Neural-network predictions for materials that may not exist (not calculations)

[an ML model of a dielectric-dependent hybrid+SOC] Ba0.5Sr0.5TiO3/CaZrO3 on Ba0.5Sr0.5TiO3(001) (remark: this method failed a lab check): electron barrier from the first layer into the second = 2.15 eV
[an ML model of a dielectric-dependent hybrid+SOC] LaAl0.75Sc0.25O3/Sr0.5Pb0.5SnO3 interface, coherently strained to (001)-oriented LaAlO3 (remark: this method failed a lab check): electron barrier from the first layer into the second = -1.89 eV
[an ML model of a dielectric-dependent hybrid+SOC] La0.5Bi0.5ScO3/AgTa0.5Sb0.5O3 interface, coherently strained to (001)-oriented Ba0.5Sr0.5Hf0.25Sn0.75O3 (remark: this method failed a lab check): electron barrier from the first layer into the second = -0.66 eV
[an ML model of a dielectric-dependent hybrid+SOC] β-Al1.5In0.25Ga0.25O3/β-In0.5Ga1.5O3 on β-Ga2O3(001) (remark: this method failed a lab check): electron barrier from the first layer into the second = -1.19 eV
[an ML model of a dielectric-dependent hybrid+SOC] β-Al1.25In0.25Ga0.5O3/β-(Al0.25Ga0.75)2O3 interface, coherently strained to (−201)-oriented β-AlIn0.25Ga0.75O3 (remark: this method failed a lab check): electron barrier from the first layer into the second = -0.44 eV
[an ML model of a dielectric-dependent hybrid+SOC] NaTa0.25Sb0.75O3/La0.5Y0.5ScO3 interface, coherently strained to (001)-oriented K0.5Na0.5NbO3 (remark: this method failed a lab check): electron barrier from the first layer into the second = 3.02 eV
[an ML model of a dielectric-dependent hybrid+SOC] NaTaO3/BiScO3 on SrTiO3(001) (remark: this method failed a lab check): electron barrier from the first layer into the second = 0.27 eV
[an ML model of a dielectric-dependent hybrid+SOC] Sr0.5Pb0.5TiO3/Ba0.5Pb0.5Sn0.25Ti0.75O3 on SrTiO3(001) (remark: this method failed a lab check): electron barrier from the first layer into the second = -0.19 eV
[an ML model of a dielectric-dependent hybrid+SOC] SrHfO3/KNbO3 on K0.5Ag0.5TaO3(001) (remark: this method failed a lab check): electron barrier from the first layer into the second = -3.05 eV
[an ML model of a dielectric-dependent hybrid+SOC] BaHf0.25Ge0.75O3/YGa0.25Lu0.75O3 interface, coherently strained to (001)-oriented GdScO3 (remark: this method failed a lab check): electron barrier from the first layer into the second = 2.91 eV
[an ML model of a dielectric-dependent hybrid+SOC] SrSnO3/LaGa0.25Y0.75O3 interface, coherently strained to (001)-oriented SrTiO3 (remark: this method failed a lab check): electron barrier from the first layer into the second = 2.63 eV
[an ML model of a dielectric-dependent hybrid+SOC] SrSnO3/La0.5Y0.5LuO3 on NdScO3(001) (remark: this method failed a lab check): electron barrier from the first layer into the second = 3.32 eV
[an ML model of a dielectric-dependent hybrid+SOC] PbZr0.75Ti0.25O3/La0.5Y0.5LuO3 interface, coherently strained to (001)-oriented LaScO3 (remark: this method failed a lab check): electron barrier from the first layer into the second = 3.04 eV
[an ML model of a dielectric-dependent hybrid+SOC] Ba0.5Pb0.5Zr0.5Sn0.5O3/La0.5Y0.5LuO3 on PbHfO3(001) (remark: this method failed a lab check): electron barrier from the first layer into the second = 2.39 eV
[an ML model of a dielectric-dependent hybrid+SOC] K0.5Ag0.5TaO3/YScO3 interface, coherently strained to (001)-oriented KTaO3 (remark: this method failed a lab check): electron barrier from the first layer into the second = 2.84 eV
[an ML model of a dielectric-dependent hybrid+SOC] β-Al0.5In0.5GaO3/β-AlIn0.25Ga0.75O3 interface, coherently strained to (010)-oriented β-AlGaO3 (remark: this method failed a lab check): electron barrier from the first layer into the second = 0.82 eV
[an ML model of a dielectric-dependent hybrid+SOC] SrSn0.25Ti0.75O3/Ba0.5Pb0.5TiO3 interface, coherently strained to (001)-oriented KNbO3 (remark: this method failed a lab check): electron barrier from the first layer into the second = -0.24 eV
[an ML model of a dielectric-dependent hybrid+SOC] Ba0.5Ca0.5HfO3/PbSnO3 interface, coherently strained to (001)-oriented PbTiO3 (remark: this method failed a lab check): electron barrier from the first layer into the second = -1.96 eV
[an ML model of a dielectric-dependent hybrid+SOC] β-Al0.5In0.25Ga1.25O3/β-Al1.25In0.5Ga0.25O3 interface, coherently strained to (−201)-oriented β-AlGaO3 (remark: this method failed a lab check): electron barrier from the first layer into the second = 0.32 eV
[an ML model of a dielectric-dependent hybrid+SOC] KNbO3/PbSnO3 interface, coherently strained to (001)-oriented K0.5Na0.5NbO3 (remark: this method failed a lab check): electron barrier from the first layer into the second = 0.72 eV
[an ML model of a dielectric-dependent hybrid+SOC] SrZr0.5Hf0.5O3/Sr0.5Ca0.5HfO3 interface, coherently strained to (001)-oriented Ba0.5Ca0.5Sn0.75Ti0.25O3 (remark: this method failed a lab check): electron barrier from the first layer into the second = 0.38 eV
[an ML model of a dielectric-dependent hybrid+SOC] PbTi0.25Ge0.75O3/BaHf0.25Ge0.75O3 on AgSbO3(001) (remark: this method failed a lab check): electron barrier from the first layer into the second = 0.11 eV
[an ML model of a dielectric-dependent hybrid+SOC] KNbO3/SrHfO3 interface, coherently strained to (001)-oriented LaInO3 (remark: this method failed a lab check): electron barrier from the first layer into the second = 3.07 eV
[an ML model of a dielectric-dependent hybrid+SOC] BiAl0.25Sc0.75O3/Sr0.5Ca0.5ZrO3 interface, coherently strained to (001)-oriented SrTiO3 (remark: this method failed a lab check): electron barrier from the first layer into the second = 1.23 eV
[an ML model of a dielectric-dependent hybrid+SOC] K0.5Na0.5NbO3/SrSnO3 interface, coherently strained to (001)-oriented BaTiO3 (remark: this method failed a lab check): electron barrier from the first layer into the second = 0.77 eV
[an ML model of a dielectric-dependent hybrid+SOC] BaSnO3/KTaO3 interface, coherently strained to (001)-oriented LSAT (remark: this method failed a lab check): electron barrier from the first layer into the second = 0.19 eV
[an ML model of a dielectric-dependent hybrid+SOC] LaScO3/SrSnO3 interface, coherently strained to (001)-oriented SrTiO3 (remark: this method failed a lab check): electron barrier from the first layer into the second = -2.39 eV
[an ML model of a dielectric-dependent hybrid+SOC] β-(Al0.75Ga0.25)2O3/β-(In0.125Ga0.875)2O3 interface, coherently strained to (−201)-oriented β-Al1.5In0.25Ga0.25O3 (remark: this method failed a lab check): electron barrier from the first layer into the second = -1.34 eV
[an ML model of a dielectric-dependent hybrid+SOC] PbTiO3/LaAlO3 interface, coherently strained to (001)-oriented NaTa0.75Sb0.25O3 (remark: this method failed a lab check): electron barrier from the first layer into the second = 1.91 eV
[an ML model of a dielectric-dependent hybrid+SOC] La0.5Bi0.5ScO3/CaSnO3 interface, coherently strained to (001)-oriented BaHf0.75Ti0.25O3 (remark: this method failed a lab check): electron barrier from the first layer into the second = -0.87 eV
[an ML model of a dielectric-dependent hybrid+SOC] Ba0.5Sr0.5TiO3/NaNbO3 on SrTiO3(001) (remark: this method failed a lab check): electron barrier from the first layer into the second = -0.26 eV
[an ML model of a dielectric-dependent hybrid+SOC] NaSbO3/K0.5Ag0.5Ta0.5Sb0.5O3 interface, coherently strained to (001)-oriented AgNbO3 (remark: this method failed a lab check): electron barrier from the first layer into the second = 2.16 eV